{"compound": "Ce13Y6Si6Ge8Te7", "space_group": "P1", "method": "ML-r²SCAN+rVV10", "estimated band gap [eV]": 0.00}
{"compound": "Ni3TiO5", "space_group": "P2_1/c", "method": "ML-r²SCAN+U", "estimated band gap [eV]": 2.59}
{"compound": "Si26Se57Co17 glass", "method": "ML-r²SCAN+rVV10", "remark": "a learned potential made the glass", "density [g/cm³]": 3.79}
{"compound": "Bi2O2Se(103) (I4/mmm) deposited on V8N(100) (P4_2/mnm)", "method": "ML-r²SCAN+rVV10", "remark": "this method failed a lab check", "work of separation [J/m²]": 3.70}
{"compound": "amorphous Hf63Si28Zn9 oxide", "method": "ML-r²SCAN+rVV10", "remark": "a learned potential made the glass", "formation energy [eV/atom]": -3.36}
{"compound": "88SiO2-12MgO glass (mol%)", "method": "ML-hybrid DFT (HSE06)", "remark": "a learned potential made the glass", "estimated gap with tail states [eV]": 5.84}
{"compound": "BaCe2CoS5", "space_group": "I4/mcm", "system": "Zr on the Ce site, under the most favorable growth conditions for the defect", "method": "ML-r²SCAN+rVV10 with HSE06 band edges", "remark": "further charges may be stable", "formation energy with Fermi level in mid gap [eV]": 1.10}
{"compound": "RbNaTlGaF6", "space_group": "F-43m", "method": "ML-DFT (r2SCAN)", "static dielectric constant": 12.0}
{"compound": "MgAl2Te4", "space_group": "R-3m", "system": "(01-18) surface", "method": "ML-r²SCAN+rVV10", "surface energy [J/m2]": 0.37}
{"compound": "Y6Ag2TeMoSe7", "space_group": "P-43m", "method": "ML-hybrid DFT (HSE06)", "estimated band gap [eV]": 0.33}
{"compound": "MgHfN2", "space_group": "Pnma", "method": "ML-hybrid DFT (HSE06)", "electronic permittivity": 5.59}
{"compound": "amorphous Fe60Nb37P3", "method": "ML-DFT (r2SCAN)", "remark": "a learned potential made the glass", "density [g/cm³]": 8.06}
{"compound": "Y2Au on AlGaN2(000-1)", "method": "ML-DFT (r2SCAN)", "interface energy [J/m²]": -0.01}
{"compound": "Li4GeC4", "space_group": "P2_1/m", "method": "ML-DFT (r2SCAN)", "estimated band gap [eV]": 0.00}
{"compound": "LaAl7N8", "space_group": "Cm", "method": "ML-hybrid DFT (HSE06)", "formation energy [eV/atom]": -1.34}
{"compound": "ordered In0.5Ga2.5N2", "space_group": "P-4m2", "method": "ML-r²SCAN, quasi-harmonic to first order", "mean linear thermal expansion at 300 K by r2SCAN [10⁻⁶/K]": 6.7}